Estimated by a model fitted to DFT

[estimated r2SCAN+rVV10] film of cubic La(111) on hexagonal MgB2(10-10): work of separation = 4.25 J/m²
[estimated r2SCAN+rVV10] film of cubic ZrRu(111) on orthorhombic CaTiO3(010) (remark: this method failed a lab check: work of separation): work of separation = 2.44 J/m²
[estimated r2SCAN+rVV10] film of hexagonal TiSe(10-10) on trigonal AgScSe2(10-14) (remark: this method failed a lab check: work of separation): work of separation = 0.59 J/m²
[estimated r2SCAN+rVV10] film of tetragonal Ti2N(111) on rhombohedral AlF3(10-14) (remark: this method failed a lab check: work of separation): work of separation = 1.43 J/m²